(010)-oriented AgMgAlTe<sub>3</sub> surface (space group Cc) by ML-r²SCAN => ionisation energy 5.57 eV
(100)-oriented CdGeP<sub>2</sub> surface (space group I-42d) by ML-r²SCAN => ionisation energy 5.34 eV
Cd2As3P (space group P21), (102) surface by ML-r²SCAN => ionisation energy 4.93 eV
(112)-oriented InAlHfO<sub>5</sub> surface (space group P-1) by ML-r2SCAN+rVV10 => ionisation energy 6.93 eV
(0001)-oriented FeSnCl<sub>6</sub> surface (space group P-31c) by ML-r2SCAN+rVV10 => ionisation energy 6.08 eV
(110)-oriented double antiperovskite Na<sub>6</sub>OSI<sub>2</sub> surface by ML-r²SCAN => ionisation energy 3.61 eV
(010)-oriented NaCuHfO<sub>3</sub> surface (space group Cmcm) by ML-r²SCAN => ionisation energy 3.05 eV
(010)-oriented NiInAlP<sub>2</sub>S surface (space group Pmn2<sub>1</sub>) by ML-r²SCAN => ionisation energy 5.28 eV
(10-10)-oriented AgFeO<sub>2</sub> surface (space group P6<sub>3</sub>/mmc) by ML-r²SCAN => ionisation energy 5.21 eV
(-112)-oriented ZrSn<sub>4</sub>S<sub>10</sub> surface (space group P-1) by ML-r²SCAN => ionisation energy 6.49 eV
(201)-oriented FeNb<sub>2</sub>O<sub>6</sub> surface (space group P4<sub>2</sub>/mnm) by ML-r²SCAN => ionisation energy 4.68 eV
SrPdO3 (space group Cmcm), (170) surface by ML-r²SCAN => ionisation energy 4.29 eV
MgZn2SSe2 (space group Cmc21), (130) surface by ML-r2SCAN+rVV10 => ionisation energy 6.33 eV
(110)-oriented Cd<sub>12</sub>Zn<sub>3</sub>GeSe<sub>16</sub> surface (space group I-43m) by ML-r2SCAN+rVV10 => ionisation energy 5.55 eV
(101)-oriented ZnIn<sub>2</sub>Se<sub>2</sub>S<sub>2</sub> surface (space group P1) by ML-r2SCAN+rVV10 => ionisation energy 6.23 eV
SrSO4·2H2O (space group C2/c), (010) surface by ML-r2SCAN+rVV10 => ionisation energy 7.12 eV
(10-13)-oriented GeSi<sub>4</sub>H<sub>2</sub> surface (space group P-3m1) by ML-r2SCAN+rVV10 => ionisation energy 4.98 eV
(001)-oriented MnGeI<sub>4</sub> surface (space group P2<sub>1</sub>) by ML-r2SCAN+rVV10 => ionisation energy 6.06 eV
(1-10)-oriented Na<sub>2</sub>Hf<sub>3</sub>Zr<sub>3</sub>Ag<sub>2</sub>O<sub>14</sub> surface (space group P-1) by ML-r²SCAN => ionisation energy 5.47 eV
(100)-oriented CsAgS surface (space group P4/nmm) by ML-r²SCAN => ionisation energy 3.35 eV
(021)-oriented Al<sub>2</sub>GeO<sub>4</sub>(OH)<sub>2</sub> surface (space group C2/c) by ML-r²SCAN => ionisation energy 7.43 eV
BaSrBi2O6 (space group P21), (100) surface by ML-r²SCAN => ionisation energy 4.40 eV
(10-11)-oriented Sr<sub>2</sub>H<sub>3</sub>Cl surface (space group P-3m1) by ML-r²SCAN => ionisation energy 4.10 eV
(001)-oriented C<sub>5</sub>HF<sub>4</sub>N surface (space group Pnma) by ML-r2SCAN+rVV10 => ionisation energy 6.77 eV